AlIn₄S₁₁SiSn₂ (P1̄) by ML-DFT (r2SCAN) -> gravimetric heat capacity at constant volume (298 K) 0.386 J g⁻¹ K⁻¹
W4SeS7 (P63mc) by ML-r²SCAN+rVV10 -> gravimetric heat capacity at constant volume (298 K) 0.245 J g⁻¹ K⁻¹
LaSbSn (P6₃mc) by ML-DFT (r2SCAN) -> gravimetric heat capacity at constant volume (298 K) 0.195 J g⁻¹ K⁻¹
strontium platinum ruthenium sulfide (Sr₂PtRuS₆) (C2/m) by ML-DFT (r2SCAN) -> gravimetric heat capacity at constant volume (298 K) 0.340 J g⁻¹ K⁻¹
palladium zinc phosphide (Pd₈Zn₂P) (P4/mmm) by ML-DFT (r2SCAN) -> gravimetric heat capacity at constant volume (298 K) 0.257 J g⁻¹ K⁻¹
Ba2Ag2SbP (P-6m2) by ML-r²SCAN+rVV10 -> gravimetric heat capacity at constant volume (298 K) 0.226 J g⁻¹ K⁻¹
rubidium vanadium chloride (RbVCl₆) (C2/m) by ML-r²SCAN+rVV10 -> gravimetric heat capacity at constant volume (298 K) 0.529 J g⁻¹ K⁻¹
bismuth silver sulfide (BiAgS₂) (R3m) by ML-r²SCAN+rVV10 -> gravimetric heat capacity at constant volume (298 K) 0.248 J g⁻¹ K⁻¹